Surrogate-model predictions

Formula	Case	Method	Binding energy (positive if they attract) (Fermi level at mid-gap) [eV]
4H-SiC	Cl on C's site next to Se on Si's site	ML-estimated HSE06	0.55